Q: What does ML-r2SCAN give for CaSc₂B₂O₇ in No. 63?
A: The hole mass is 2.02 m_0.